Surrogate-model predictions

## GaAs (gallium arsenide), Ge–Ga defect pair (GeGa–GaAs)
surrogate HSE06 results
binding energy (positive if they attract) (Fermi level at the valence band's top): 0.32 eV

## MgO (magnesium oxide), Nb–Ge defect pair (NbMg–GeMg)
ML-estimated HSE06 results
binding energy (positive if they attract) (Ge_Mg(+2) + Nb_Mg(+2) → Ge_Mg–Nb_Mg(+4)): -1.39 eV

## anatase TiO2 in I41/amd, Sb on Ti's site next to Zn on Ti's site
ML-estimated HSE06 results
binding energy (positive if they attract) (Sb_Ti(+1) + Zn_Ti(-2) → Sb_Ti–Zn_Ti(-1)): 0.28 eV

## rutile germania in P42/mnm, La–La defect pair (LaGe–LaGe)
ML-estimated HSE06 results
binding energy (positive if they attract) (between neutral defects): 0.9 eV